ML estimates for known or invented materials

| formula | theory | remark | result |
|---|---|---|---|
| AlAs₁₋ₓPₓ (x = 0.25)/Hg₀.₁₂₅Zn₀.₁₂₅Mg₀.₇₅S₀.₆₈₇₅Se₀.₃₁₂₅ heterojunction, strained to GaAs (110) | ML-HSE06+SOC | this method failed a lab check | barrier height for electrons going from AlAs₀.₇₅P₀.₂₅ to Hg₀.₁₂₅Zn₀.₁₂₅Mg₀.₇₅S₀.₆₈₇₅Se₀.₃₁₂₅ -0.25 eV |
| MgSe₁₋ₓTeₓ (x = 0.875)/Hg₀.₁₂₅Cd₀.₈₇₅Se₀.₀₆₂₅Te₀.₉₃₇₅ heterojunction, strained to CdTe (001) | ML-HSE06+SOC | this method failed a lab check | barrier height for electrons going from MgSe₀.₁₂₅Te₀.₈₇₅ to Hg₀.₁₂₅Cd₀.₈₇₅Se₀.₀₆₂₅Te₀.₉₃₇₅ -1.14 eV |
| AlAs/Al0.5Ga0.5As0.625Sb0.375 on InP(001) | ML-HSE06+SOC | this method failed a lab check | barrier height for electrons going from AlAs to Al₀.₅Ga₀.₅As₀.₆₂₅Sb₀.₃₇₅ 0.30 eV |
| ZnTe/AlₓGa₁₋ₓP (x = 0.25) heterojunction, strained to GaAs (001) | ML-HSE06+SOC | this method failed a lab check | barrier height for electrons going from ZnTe to Al₀.₂₅Ga₀.₇₅P -0.56 eV |
| Al₀.₀₆₂₅Ga₀.₉₃₇₅P₀.₁₈₇₅Sb₀.₈₁₂₅/In₀.₁₂₅Al₀.₈₇₅As₀.₁₂₅Sb₀.₈₇₅ heterojunction, strained to InP (001) | ML-HSE06+SOC | this method failed a lab check | barrier height for electrons going from Al₀.₀₆₂₅Ga₀.₉₃₇₅P₀.₁₈₇₅Sb₀.₈₁₂₅ to In₀.₁₂₅Al₀.₈₇₅As₀.₁₂₅Sb₀.₈₇₅ 0.01 eV |
| Si0.90625Ge0.09375/Si0.96875Sn0.03125 on Ge(001) | ML-HSE06+SOC | this method failed a lab check | barrier height for electrons going from Si₀.₉₀₆₂₅Ge₀.₀₉₃₇₅ to Si₀.₉₆₈₇₅Sn₀.₀₃₁₂₅ 0.00 eV |
| Si0.875Sn0.125/Si0.03125Ge0.96875 on Si0.65625Ge0.34375(001) | ML-HSE06+SOC | this method failed a lab check | barrier height for electrons going from Si₀.₈₇₅Sn₀.₁₂₅ to Si₀.₀₃₁₂₅Ge₀.₉₆₈₇₅ 0.39 eV |
| InₓGa₁₋ₓAs (x = 0.75)/InAs₀.₁₂₅P₀.₇₅Sb₀.₁₂₅ heterojunction, strained to InAs (001) | ML-HSE06+SOC | this method failed a lab check | barrier height for electrons going from In₀.₇₅Ga₀.₂₅As to InAs₀.₁₂₅P₀.₇₅Sb₀.₁₂₅ 0.33 eV |
| AlAs/Si₁₋ₓGeₓ (x = 0.6875) heterojunction, strained to GaAs (110) | ML-HSE06+SOC | this method failed a lab check | barrier height for electrons going from AlAs to Si₀.₃₁₂₅Ge₀.₆₈₇₅ -0.05 eV |
| In₀.₂₅Al₀.₁₈₇₅Ga₀.₅₆₂₅As/Ge heterojunction, strained to GaAs (110) | ML-HSE06+SOC | this method failed a lab check | barrier height for electrons going from In₀.₂₅Al₀.₁₈₇₅Ga₀.₅₆₂₅As to Ge -0.03 eV |
| ZnₓMg₁₋ₓS (x = 0.25)/Si₀.₄₃₇₅Ge₀.₄₆₈₇₅Sn₀.₀₉₃₇₅ heterojunction, strained to CdS (110) | ML-HSE06+SOC | this method failed a lab check | barrier height for electrons going from Zn₀.₂₅Mg₀.₇₅S to Si₀.₄₃₇₅Ge₀.₄₆₈₇₅Sn₀.₀₉₃₇₅ -0.48 eV |
| CdS₁₋ₓSeₓ (x = 0.1875)/AlAs₁₋ₓSbₓ (x = 0.4375) heterojunction, strained to ZnS₀.₂₅Te₀.₇₅ (001) | ML-HSE06+SOC | this method failed a lab check | barrier height for electrons going from CdS₀.₈₁₂₅Se₀.₁₈₇₅ to AlAs₀.₅₆₂₅Sb₀.₄₃₇₅ 1.02 eV |
| InₓAl₁₋ₓAs (x = 0.75)/InₓAl₁₋ₓP (x = 0.25) heterojunction, strained to In₀.₂₅Al₀.₇₅Sb (001) | ML-HSE06+SOC | this method failed a lab check | barrier height for electrons going from In₀.₇₅Al₀.₂₅As to In₀.₂₅Al₀.₇₅P 0.31 eV |
| InP0.5Sb0.5/In0.3125Al0.6875As0.1875Sb0.8125 on In0.49Ga0.51As(110) | ML-HSE06+SOC | this method failed a lab check | barrier height for electrons going from InP₀.₅Sb₀.₅ to In₀.₃₁₂₅Al₀.₆₈₇₅As₀.₁₈₇₅Sb₀.₈₁₂₅ 0.45 eV |
| In₀.₃₁₂₅Ga₀.₆₈₇₅As₀.₇₅Sb₀.₂₅/In₀.₂₅Al₀.₇₅As₀.₈₇₅P₀.₁₂₅ heterojunction, strained to InP₀.₉₃₇₅Sb₀.₀₆₂₅ (110) | ML-HSE06+SOC | this method failed a lab check | barrier height for electrons going from In₀.₃₁₂₅Ga₀.₆₈₇₅As₀.₇₅Sb₀.₂₅ to In₀.₂₅Al₀.₇₅As₀.₈₇₅P₀.₁₂₅ 0.63 eV |
| GaAs0.8125P0.1875/In0.3125Al0.6875P on GaAs(110) | ML-HSE06+SOC | this method failed a lab check | barrier height for electrons going from GaAs₀.₈₁₂₅P₀.₁₈₇₅ to In₀.₃₁₂₅Al₀.₆₈₇₅P -0.01 eV |
| AlAs/Zn₀.₅₆₂₅Cd₀.₄₃₇₅S₀.₆₈₇₅Se₀.₃₁₂₅ heterojunction, strained to InSb (001) | ML-HSE06+SOC | this method failed a lab check | barrier height for electrons going from AlAs to Zn₀.₅₆₂₅Cd₀.₄₃₇₅S₀.₆₈₇₅Se₀.₃₁₂₅ -0.33 eV |
| Si₁₋ₓGeₓ (x = 0.5625)/Si₁₋ₓSnₓ (x = 0.03125) heterojunction, strained to GaAs (001) | ML-HSE06+SOC | this method failed a lab check | barrier height for electrons going from Si₀.₄₃₇₅Ge₀.₅₆₂₅ to Si₀.₉₆₈₇₅Sn₀.₀₃₁₂₅ -0.41 eV |
| GaSb/In₀.₃₁₂₅Al₀.₃₇₅Ga₀.₃₁₂₅As₀.₅Sb₀.₅ heterojunction, strained to GaSb (001) | ML-HSE06+SOC | this method failed a lab check | barrier height for electrons going from GaSb to In₀.₃₁₂₅Al₀.₃₇₅Ga₀.₃₁₂₅As₀.₅Sb₀.₅ -0.15 eV |
| In₀.₆₂₅Al₀.₀₆₂₅Ga₀.₃₁₂₅Sb/In₀.₆₈₇₅Ga₀.₃₁₂₅As₀.₆₈₇₅P₀.₃₁₂₅ heterojunction, strained to GaSb (001) | ML-HSE06+SOC | this method failed a lab check | barrier height for electrons going from In₀.₆₂₅Al₀.₀₆₂₅Ga₀.₃₁₂₅Sb to In₀.₆₈₇₅Ga₀.₃₁₂₅As₀.₆₈₇₅P₀.₃₁₂₅ -0.66 eV |
| AlAs₁₋ₓSbₓ (x = 0.75)/In₀.₁₂₅Al₀.₇₅Ga₀.₁₂₅As₀.₈₇₅P₀.₁₂₅ heterojunction, strained to InAs₀.₅P₀.₅ (001) | ML-HSE06+SOC | this method failed a lab check | barrier height for electrons going from AlAs₀.₂₅Sb₀.₇₅ to In₀.₁₂₅Al₀.₇₅Ga₀.₁₂₅As₀.₈₇₅P₀.₁₂₅ -0.36 eV |
| Al₀.₈₇₅Ga₀.₁₂₅As₀.₁₈₇₅Sb₀.₈₁₂₅/ZnₓCd₁₋ₓSe (x = 0.3125) heterojunction, strained to ZnTe (001) | ML-HSE06+SOC | this method failed a lab check | barrier height for electrons going from Al₀.₈₇₅Ga₀.₁₂₅As₀.₁₈₇₅Sb₀.₈₁₂₅ to Zn₀.₃₁₂₅Cd₀.₆₈₇₅Se -1.05 eV |
| In₀.₆₂₅Ga₀.₃₇₅As₀.₉₃₇₅Sb₀.₀₆₂₅/In₀.₅Al₀.₅As₀.₈₇₅Sb₀.₁₂₅ heterojunction, strained to InP (110) | ML-HSE06+SOC | this method failed a lab check | barrier height for electrons going from In₀.₆₂₅Ga₀.₃₇₅As₀.₉₃₇₅Sb₀.₀₆₂₅ to In₀.₅Al₀.₅As₀.₈₇₅Sb₀.₁₂₅ 0.56 eV |
| In0.4375Ga0.5625As/Al0.6875Ga0.3125As0.5Sb0.5 on InP(001) | ML-HSE06+SOC | this method failed a lab check | barrier height for electrons going from In₀.₄₃₇₅Ga₀.₅₆₂₅As to Al₀.₆₈₇₅Ga₀.₃₁₂₅As₀.₅Sb₀.₅ 0.99 eV |